Surrogate-model predictions

surrogate DFT (r2SCAN) predicts that C migration by the interstitial mechanism in Al2O3 (R-3c) (corundum, charge 0) has a migration barrier of 2.55 eV.

ML-hybrid DFT (HSE06) gives Se on O's site next to interstitial Li in rutile SnO2 (P42/mnm) a binding energy Eb (> 0 is attractive) for Se_O^{+2} + Li_i^{+1} -> (Se_O–Li_i)^{+3} of -0.37 eV.

surrogate hybrid DFT (HSE06) gives a vacancy of N next to interstitial Cu in BN (F-43m) a binding energy Eb (> 0 is attractive) for Vac_N^{0} + Cu_i^{+1} -> (Vac_N–Cu_i)^{+1} of 3.41 eV.

estimated hybrid DFT (HSE06) gives Cr hopping between interstitial positions in zinc-blende ZnSe (q=0) a migration barrier of 0.64 eV.

surrogate DFT (r2SCAN) gives vacancy-assisted diffusion of substitutional Cl on C sites in 4H-SiC (q=+1) a migration barrier of 3.92 eV.

estimated hybrid DFT (HSE06) gives interstitial Li neighboring a Zr vacancy defect in HfZrO4 (Pc) (ordered arrangement of the alloy atoms) (remark: shallow levels aren't counted) a charge-state transition level (-1/-3) referenced to the VBM of 1.7 eV.

ML-hybrid DFT (HSE06) predicts that Si substituting for S neighboring C substituting for S in 2H-WS2 has a binding energy Eb (> 0 is attractive) for Fermi energy at mid-gap of 1.07 eV.

ML-estimated hybrid DFT (HSE06) gives interstitial vanadium neighboring a substitutional N impurity in c-Si (remark: shallow levels aren't counted) a charge-state transition level (+1/0) referenced to the VBM of 0.54 eV.